ML estimates for real and hypothetical materials (not first-principles results).

monoclinic LiMg2InSb4 [Pc] by ML-r2SCAN+rVV10 → energy difference between the first and second conduction bands 0.05 eV